fcc Pb(110) on top of orthorhombic TiGe2(111) was studied in ML-r2SCAN+rVV10, where its minimum distance across the interface d_min equals 2.81 Å.
Within ML-r2SCAN+rVV10, P63/mmc AuSn(10-11) on Fm-3m KBr(100) is found to have a minimum distance across the interface d_min of 2.88 Å.
Within ML-r2SCAN+rVV10, CrB-type NiB(111) on top of monoclinic Ga4GeO8(20-1) is found to have a minimum distance across the interface d_min of 1.61 Å.
Within ML-r2SCAN+rVV10, tetragonal BaZrN2(001) on top of monoclinic Pt6Si5(001) is found to have a minimum distance across the interface d_min of 1.76 Å.
tetragonal NdOBr(001) on top of sillenite Bi12GeO20(110) was studied in ML-r2SCAN+rVV10, where its minimum distance across the interface d_min equals 3.14 Å.
Within ML-r2SCAN+rVV10, hexagonal Nd(0001) on top of cubic CeO2(111) is found to have a minimum distance across the interface d_min of 2.32 Å.
P63/mmc Ti2AlN(0001) on Pm-3m TmMg(100) was studied in ML-r2SCAN+rVV10, where its minimum distance across the interface d_min equals 2.87 Å.
cubic NaCl(100) on top of orthorhombic PtO2(100) was studied in ML-r2SCAN+rVV10, where its minimum distance across the interface d_min equals 2.23 Å.